Predictions of a model fitted to DFT for real and hypothetical materials

TaHf<sub>2</sub>Zn<sub>3</sub>O<sub>6</sub> [C2/m] / ML-r2SCAN / imaginary part of the interband dielectric function at 1.5 eV: 5.38